Properties predicted by machine learning for known or invented materials.

crystal; symmetry; case; functional; remark; result
PtAl2 contact to diamond(111); -; -; ML-r2SCAN with HSE06 band edges; this method failed a lab check; electron barrier 4.48 eV
junction between SiGe (50% Ge) and SiGe (6.25% Ge), coherently strained to (001)-oriented Si0.75Ge0.25; -; -; ML-HSE06+SOC; this method failed a lab check; electron barrier from the first layer into the second -0.29 eV
SrAg2Sn2; I4/mmm; (112) surface; ML-r2SCAN meta-GGA; -; surface energy 0.66 J/m²
a-Ta2O5-BaO-Al2O3 (19.8 mol% BaO and 7.2 mol% Al2O3, balance Ta2O5); -; -; ML-r2SCAN meta-GGA; a learned potential made the glass; static dielectric constant 17.1
W2ReC3; #189; (30-32) surface plane; ML-r2SCAN meta-GGA; -; work function 4.62 eV
Be2ZnSe3; #44; Pd_Se defect; ML-r2SCAN+rVV10 with HSE06 band edges; further charges may be stable; transition level above valence band (0/-1) 1.77 eV
Al6Ga2Ge; #119; -; ML-r2SCAN meta-GGA; -; formation energy 0.11 eV per atom
Ti2VAg; #123; (212) surface plane; ML-RPBE; -; adsorption energy of COOH by RPBE -2.30 eV
BiInTe3; #160; -; ML-r2SCAN+rVV10; -; mean electron effective mass 0.255 electron masses
MgS; #160; S_Mg + Mg_S antisite pair, charge: 0; ML-r2SCAN meta-GGA; -; energy to exchange two nearby atoms 7.21 eV
Ag(110) [Fm-3m] deposited on InGaSb2(100) [P-4m2] [zincblende (110)]; -; -; ML-r2SCAN+rVV10 with HSE06 band edges; this method failed a lab check; electron barrier 0.08 eV
BaMn2AsO6(O2); #10; -; ML-r2SCAN+U; -; predicted band gap 1.09 eV
TaNi2Cu; #139; (101) surface plane; ML-r2SCAN meta-GGA; -; surface energy 2.72 J/m²
P-3m1 PtTe2(0001) on Fd-3m C(100); -; -; ML-r2SCAN+rVV10; this method failed a lab check; work of separation 1.30 J/m²
Sc3In contact to GaAs(110); -; -; ML-r2SCAN with HSE06 band edges; this method failed a lab check; electron barrier 0.41 eV
TiNi contact to BAs(001); -; -; ML-r2SCAN meta-GGA; -; interface energy 0.45 J/m²